# Estimates from a network trained on simulations for possibly hypothetical materials

[ML-DFT-r2SCAN] TlPt4S8 (space group R-3m), neutral Pt vacancy, Pt-rich: formation energy = 1.75 eV
[ML-DFT-PBEsol] ZrPd₅Ge (space group P4/mmm, #123), neutral missing Zr atom, in the zirconium-rich limit: formation energy = 3.76 eV
[ML-DFT-r2SCAN] Y₃Pd₅Si (space group Imma, #74), neutral missing Pd atom, in the palladium-rich limit: formation energy = 1.85 eV
[ML-r2SCAN+rVV10] Ho3AsSeS (space group P-3m1), neutral Ho vacancy, Ho-rich: formation energy = 1.58 eV